Surrogate-model predictions

ML-estimated r²SCAN+rVV10 predicts that hexagonal YGa$_2$ (10$\bar{1}$1) on a tetragonal Ga$_2$Te$_5$ (101) substrate (remark: this method failed a lab check: work of separation) has a work of separation (WoS) of 1.17 J m⁻².
ML-estimated r²SCAN+rVV10 gives tetragonal V$_8$N (100) on a cubic ZnTe (110) substrate (remark: this method failed a lab check: work of separation) a work of separation (WoS) of 2.37 J m⁻².
ML-estimated r²SCAN+rVV10 predicts that cubic LuMg (100) on an orthorhombic RuAs$_2$ (010) substrate (remark: this method failed a lab check: work of separation) has a work of separation (WoS) of 3 J m⁻².
ML-estimated r²SCAN+rVV10 predicts that MAX-phase V$_2$GaC (0001) on a trigonal SrMg$_2$As$_2$ (0001) substrate (remark: this method failed a lab check: work of separation) has a work of separation (WoS) of 2.17 J m⁻².